{"formula": "SnGe7Te8", "sg": "R3m, no. 160", "case": "at 300 K", "xc": "ML-r2SCAN+rVV10", "frequency below which phonons contribute 50% of κL [cm^-1]": 46.4}
{"formula": "Ca2Pd3O8", "sg": "C2/m", "case": "at 300 K", "xc": "ML-r2SCAN", "frequency below which phonons contribute 50% of κL [cm^-1]": 72.9}
{"formula": "Fr2TlBi3Se6", "sg": "P-31c, no. 163", "case": "at 300 K", "xc": "ML-r2SCAN+rVV10", "frequency below which phonons contribute 50% of κL [cm^-1]": 23.2}
{"formula": "K4MgTeO6", "sg": "P-1, no. 2", "case": "at 300 K", "xc": "ML-r2SCAN", "frequency below which phonons contribute 50% of κL [cm^-1]": 57.8}
{"formula": "Mg3Ti5Bi5Ir5O2", "sg": "F222", "case": "at 300 K", "xc": "ML-r2SCAN", "frequency below which phonons contribute 50% of κL [cm^-1]": 36.6}
{"formula": "Cu6O7", "sg": "P-1, no. 2", "case": "at 300 K", "xc": "ML-r2SCAN+U", "frequency below which phonons contribute 50% of κL [cm^-1]": 64.7}
{"formula": "Ba3EuMoO6", "sg": "R-3c, no. 167", "case": "at 300 K", "xc": "ML-r2SCAN+U", "frequency below which phonons contribute 50% of κL [cm^-1]": 49.2}
{"formula": "NiAl2Te4", "sg": "I-42m", "case": "at 300 K", "xc": "ML-r2SCAN+rVV10", "frequency below which phonons contribute 50% of κL [cm^-1]": 44.0}
{"formula": "AgGa3As2S2", "sg": "P-4m2, no. 115", "case": "at 300 K", "xc": "ML-r2SCAN", "frequency below which phonons contribute 50% of κL [cm^-1]": 67.1}
{"formula": "LuSeBr", "sg": "Pmmn, no. 59", "case": "at 300 K", "xc": "ML-r2SCAN+rVV10", "frequency below which phonons contribute 50% of κL [cm^-1]": 41.6}
{"formula": "SrBe2Bi2", "sg": "P-3m1, no. 164", "case": "at 300 K", "xc": "ML-r2SCAN+rVV10", "frequency below which phonons contribute 50% of κL [cm^-1]": 66.2}
{"formula": "Ba3AsN", "sg": "P63/mmc, no. 194", "case": "at 300 K", "xc": "ML-r2SCAN+rVV10", "frequency below which phonons contribute 50% of κL [cm^-1]": 53.7}